ML-r²SCAN gives the point defect V<sub>Ir</sub><sup>0</sup> in Ir<sub>5</sub>B<sub>2</sub>P (I4/mcm) (Ir-rich) a formation enthalpy of 0.03 eV. ML-r²SCAN predicts that the point defect V<sub>In</sub><sup>0</sup> in La<sub>3</sub>RuIn<sub>5</sub> (P-62m) (In-rich) has a formation enthalpy of 1.54 eV. ML-r²SCAN gives the point defect V<sub>O</sub><sup>0</sup> in Ag<sub>3</sub>RuO<sub>4</sub> (P4<sub>1</sub>22) (O-rich) a formation enthalpy of 2.14 eV. ML-r²SCAN gives the point defect V<sub>La</sub><sup>0</sup> in La<sub>3</sub>OsSi<sub>3</sub> (C2/m) (La-rich) a formation enthalpy of 2.87 eV. ML-r²SCAN predicts that the point defect V<sub>K</sub><sup>0</sup> in K<sub>3</sub>BiO (C2/m) (K-rich) has a formation enthalpy of 1.44 eV. ML-r²SCAN predicts that the point defect V<sub>Cu</sub><sup>0</sup> in CuFe (P4/nmm) (Cu-rich) has a formation enthalpy of 1.15 eV. ML-r²SCAN gives a neutral Ce vacancy in Ce2O(PO4)2 (Cmce) (Ce-rich) a formation enthalpy of 15.33 eV. ML-r²SCAN predicts that the point defect V<sub>Ca</sub><sup>0</sup> in Ca<sub>3</sub>Sn<sub>6</sub>Pt<sub>2</sub>Rh<sub>4</sub> (Amm2) (Ca-rich) has a formation enthalpy of 3.02 eV. ML-r²SCAN predicts that the point defect V<sub>Ir</sub><sup>0</sup> in Y<sub>5</sub>Ir<sub>3</sub> (P4/ncc) (Ir-rich) has a formation enthalpy of 2.21 eV. ML-r²SCAN gives the point defect V<sub>Se</sub><sup>0</sup> in ordered BaSe<sub>0.875</sub>S<sub>0.125</sub> (F-43m) (Se-rich) a formation enthalpy of 4.89 eV. ML-r²SCAN predicts that the point defect V<sub>Ca</sub><sup>0</sup> in Ca<sub>2</sub>HgCdS<sub>4</sub> (I-42m) (Ca-rich) has a formation enthalpy of 6.55 eV. ML-r²SCAN gives the point defect V<sub>O</sub><sup>0</sup> in EuMnSi<sub>2</sub>O<sub>7</sub> (C2) (O-rich) a formation enthalpy of 2.48 eV. ML-r²SCAN gives the point defect V<sub>O</sub><sup>0</sup> in cobalt titanate (R-3) (O-rich) a formation enthalpy of 5.50 eV. ML-r²SCAN gives the point defect V<sub>In</sub><sup>0</sup> in In<sub>6</sub>MgS<sub>2</sub> (P-62m) (In-rich) a formation enthalpy of 0.00 eV. ML-r²SCAN+rVV10 gives the point defect V<sub>As</sub><sup>0</sup> in Rb<sub>3</sub>BiAs<sub>6</sub>Se<sub>12</sub> (R3c) (As-rich) a formation enthalpy of 1.50 eV. ML-r²SCAN+rVV10 gives the point defect V<sub>Ni</sub><sup>0</sup> in NiCo<sub>4</sub>S<sub>8</sub> (F-43m) (Ni-rich) a formation enthalpy of 1.92 eV. ML-r²SCAN predicts that the point defect V<sub>La</sub><sup>0</sup> in La<sub>5</sub>ScRu (Pm) (La-rich) has a formation enthalpy of 1.41 eV. ML-r²SCAN predicts that the point defect V<sub>Mn</sub><sup>0</sup> in Mn<sub>4</sub>AuB<sub>4</sub> (Immm) (Mn-rich) has a formation enthalpy of 1.82 eV. ML-r²SCAN+D4 predicts that the point defect V<sub>S</sub><sup>0</sup> in PdIr<sub>5</sub>S<sub>8</sub> (F-43m) (S-rich) has a formation enthalpy of 2.47 eV. ML-r²SCAN+rVV10 predicts that the point defect V<sub>Ga</sub><sup>0</sup> in Ga<sub>2</sub>SiTe (I-42d) (Ga-rich) has a formation enthalpy of 2.23 eV. ML-r²SCAN predicts that the point defect V<sub>F</sub><sup>0</sup> in lithium hexafluorozirconate (P-62m) (F-rich) has a formation enthalpy of 6.54 eV. ML-r²SCAN gives the point defect V<sub>Pt</sub><sup>0</sup> in Pt<sub>11</sub>Si<sub>6</sub> (Imm2) (Pt-rich) a formation enthalpy of 0.68 eV. ML-r²SCAN gives the point defect V<sub>O</sub><sup>0</sup> in beta-lithium arsenate (O-rich) a formation enthalpy of 3.41 eV. ML-r²SCAN gives the point defect V<sub>Zn</sub><sup>0</sup> in Zn<sub>2</sub>Pt<sub>6</sub>B (Fm-3m) (Zn-rich) a formation enthalpy of 2.16 eV. ML-r²SCAN predicts that the point defect V<sub>C</sub><sup>0</sup> in Ti<sub>5</sub>TaC<sub>6</sub> (C2/m) (C-rich) has a formation enthalpy of 0.75 eV. ML-PBEsol predicts that the point defect V<sub>O</sub><sup>0</sup> in Cu<sub>2</sub>WMoO<sub>8</sub> (P-1) (O-rich) has a formation enthalpy of 2.25 eV. ML-r²SCAN+rVV10 predicts that the point defect V<sub>O</sub><sup>0</sup> in Zn<sub>3</sub>WO<sub>6</sub> (P-42<sub>1</sub>m) (O-rich) has a formation enthalpy of 4.43 eV. ML-r²SCAN predicts that the point defect V<sub>W</sub><sup>0</sup> in HfW<sub>2</sub>N<sub>4</sub> (Pbcn) (W-rich) has a formation enthalpy of 3.87 eV. ML-r²SCAN+rVV10 predicts that the point defect V<sub>Se</sub><sup>0</sup> in barium diselenide (C2/c) (Se-rich) has a formation enthalpy of 0.72 eV. ML-r²SCAN gives the point defect V<sub>In</sub><sup>0</sup> in ZnInON (Pmc2<sub>1</sub>) (In-rich) a formation enthalpy of 5.12 eV. ML-r²SCAN gives the point defect V<sub>Ca</sub><sup>0</sup> in Ba<sub>3</sub>CaIrO<sub>6</sub> (R-3c) (Ca-rich) a formation enthalpy of 5.58 eV. ML-r²SCAN gives the point defect V<sub>Ga</sub><sup>0</sup> in Co<sub>4</sub>PdGa<sub>2</sub>Al<sub>3</sub> (P4/mmm) (Ga-rich) a formation enthalpy of 1.51 eV.